Estimated by a model fitted to DFT

- 4H-SiC, nearest-neighbor pair of substitutional calcium on the carbon sublattice and substitutional arsenic on the silicon sublattice: ML-HSE06 (remark: shallow levels aren't counted) transition level above valence band (+2/+1) 0.59 eV